Crystal  Space group  System  Method  Remark  Result
Sr3AsBr3  I4132  -  ML-r2SCAN+rVV10  -  elastic shear modulus 14.9 GPa
crystalline Hf$_3$WN$_4$ gate electrode on a-SiO$_2$  -  -  ML-r²SCAN  a learned potential made the glass; this method failed a lab check  EWF 4.73 eV
BaSrGa3Pd4  Im-3m  (411) surface  ML-r²SCAN  -  energy of oxygen adsorption with the regularized-restored SCAN (r²SCAN) functional -1.30 eV
ordered In$_{0.5}$Al$_{0.5}$As  P$\bar{4}$m2, #115  Fe-on-In substitution (Fe$_{\mathrm{In}}$)  ML-HSE06  further charges may be stable  (0/−1) thermodynamic transition level above the valence band edge 0.59 eV
VGeTeO$_6$  P$\bar{3}$1c, #163  -  ML-r2SCAN+U  -  predicted band gap E$_g$ 0.94 eV
glassy La–Al–Ti–Si–O (16 at.% La, 12.6 at.% Al, 5.3 at.% Ti, 4.2 at.% Si and 61.9 at.% O)  -  -  an ML model of a learned potential  -  ρ 4.63 g/cm3
SrBiGaO$_4$  P2$_1$/c, #14  -  ML-HSE06  -  predicted band gap E$_g$ 4.28 eV
ZnSiN$_2$  Pna2$_1$, #33  N antisite on the Si site (N$_{\mathrm{Si}}$)  ML-r2SCAN with HSE06 band edges  further charges may be stable  (+1/0) thermodynamic transition level above the valence band edge 2.23 eV
LaPd$_2$Al$_9$  Fmmm, #69  -  ML-r²SCAN  -  Drude plasma frequency 4.29 eV
single-layer tin monoxide in contact with titanium disulfide  -  -  ML-r2SCAN+rVV10 with HSE06 band edges  this method failed a lab check  barrier height Φ$_{Bn}$ 3.22 eV
Pb2MgBr6  C2/m  -  ML-r2SCAN+rVV10  -  average electron effective mass 0.59 m₀
GdZr2Ni4As4  Pm  -  ML-r²SCAN  -  Drude plasma frequency 1.83 eV
Li$_2$TlCl$_3$  P$\bar{3}$m1, #164  -  ML-optB86b-vdW  -  formation energy -1.68 eV atom⁻¹
Mo$_3$Ge(100) [Pm$\bar{3}$n] contact to chromium nitride (100) [Fm$\bar{3}$m]  -  -  ML-r2SCAN+rVV10 with HSE06 band edges  this method failed a lab check  barrier height Φ$_{Bn}$ 0.44 eV
aluminum fluoride (01$\bar{1}$2) [R$\bar{3}$c] on a gallium oxide (01$\bar{1}$2) [R$\bar{3}$c] substrate  -  -  ML-r2SCAN+rVV10  this method failed a lab check  interfacial work of separation 1.41 J m⁻²
glassy SiBN:H (33 at.% Si, 25 at.% B, 16 at.% N and 26 at.% H, 2.413 g/cc)  -  -  ML-r²SCAN  a learned potential made the glass  total dielectric constant (electronic + ionic) 13.2